Neural-network predictions for known or invented materials

Compound & Space group & Functional & ωp [eV] \\
\hline
Y-Ag-In compound YAgIn₂ & I-42m & ML-r2SCAN meta-GGA & 3.58 \\